Estimates, from a fitted model

The ML-estimated rigidity modulus of PdSr4O6 is 54 gigapascals. The ML-estimated rigidity modulus of Fe0.92Ni0.08 is 76 gigapascals.